## amorphous 29.2In₂O₃·41.7SnO₂·9.7Al₂O₃·19.4GeO₂
ML-r²SCAN results
remark: a learned potential made the glass
static relative permittivity: 13.7

## tetragonal Fe1 Pt2 Ta1 (P4/mmm)
ML-r²SCAN results
electrical resistivity at 300 K: 18.8 uOhm cm

## KNdTi2O6 (Fm-3m), K and Ti on each other's sites, charge: 0
ML-r²SCAN results
close anti-site pair energy: 5.55 eV

## VNi₂/β-Ga₂O₃(001) metal-semiconductor junction
ML-r²SCAN with HSE06 band edges results
remark: this method failed a lab check
n-type barrier height: 0.20 eV

## Tb2ScNi2 (R-3), (21-31) surface
ML-r²SCAN results
electron work function: 3.16 eV

## orthorhombic K2 La2 O12 Si1 W2 (P2₁2₁2₁)
ML-PBE0 results
high-frequency dielectric constant ε∞: 3.21

## Sb in Ir at 650 K
ML-r²SCAN results
intergranular segregation free energy: -1.04 eV

## Sc₃Nb electrode on HfSiO₄
ML-r²SCAN results
remark: a learned potential made the glass; this method failed a lab check
effective work function: 3.72 eV